The following values are all machine-learning estimates of the named functional's results, rather than calculations or measurements. Some random noise has been added.

The predicted binding energy (positive if they attract) (between neutral defects) for a defect pair of As at the O position and Re at the Ti position in rutile (TiO₂), using ML-predicted HSE06, is 0.4 eV.
For a Ge_Al-Si_O pair in θ-Al2O3, the binding energy (positive = bound) for neutral pair from neutral constituents expected from ML-predicted HSE06 is 3.67 eV.
With ML-predicted HSE06, the pairing energy (neutral pair from neutral constituents, positive = bound) for interstitial Fe next to interstitial Li in cubic Sc2O3 (Ia-3) is 0.1 eV.
The value we adopt for the ML-predicted HSE06 pairing energy for neutral pair from neutral constituents (positive if bound) of Mn_La-Co_Al in rhombohedral AlLaO3 is about 0.57 eV.
Here the binding energy (positive if they attract) (between neutral defects) for W_i–Ag_i in quartz-type GeO2 is given by ML-predicted HSE06 as 0.5 eV.
The value we adopt for the ML-predicted HSE06 E_b for neutral defects (energy cost of separating the pair) of the Sb-C pair (Sb_As–C_As) in cubic gallium monoarsenide is 0.3 eV.
ML-predicted HSE06 predicts the complex binding energy for neutral pair from neutral constituents (> 0 is attractive) for As_Al-Cl_O in rhombohedral lanthanum aluminum oxide (R-3c) to be about -0.34 eV.
System: a Ni-on-Be substitution adjacent to a vacancy on the O sublattice (Ni_Be–V_O) in wurtzite BeO; functional: ML-predicted HSE06; complex binding energy (isolated defects minus complex) for neutral defects: 2.87 eV.
Within ML-predicted HSE06, the association energy (energy cost of separating the pair) for neutral defects for the N_{i}–Au_{La} pair in rhombohedral LaAlO3 comes to about 1.5 eV.
The binding energy (positive if they attract) (between neutral defects) that ML-predicted HSE06 assigns to interstitial Mn next to interstitial Ti in wurtzite ZnO (P63mc) is 1.86 eV.
The table lists the ML-predicted HSE06 binding energy (positive if they attract) (between neutral defects) for interstitial Ru adjacent to interstitial Nb in cubic diamond (carbon) as 4.6 eV.
For Bi on O's site next to Si on La's site in hexagonal La2O3 (P-3m1), ML-predicted HSE06 gives the binding energy (positive if they attract) (between neutral defects) as 4.18 eV.
ML-predicted HSE06 puts the defect-pair binding energy for a single Ag adatom and N on the Se sublattice side by side in 1L WSe2 (remark: all defects neutral) at 2.3 eV.
ML-predicted HSE06 puts the E$_{b}$ for neutral defects (positive means attraction) for a $\mathrm{C_{O}}$-$\mathrm{S_{O}}$ pair in A-La$_{2}$O$_{3}$ at -0.22 eV.
For the Ti–S complex (Ti$_{Si}$–S$_{C}$) in 3C-SiC, the ML-predicted HSE06 binding energy (positive if they attract) (between neutral defects) is 1.2 eV.
Property: binding energy of the complex (neutral defects, positive = bound); system: a Ba_{W}-Va_{W} pair in 2H-WS2; ML-predicted HSE06 value: 1.5 eV.
According to ML-predicted HSE06, the complex binding energy (> 0 is attractive) for neutral defects for F on C's site next to Ga on Si's site in 3C-SiC (F-43m) equals 3.04 eV.
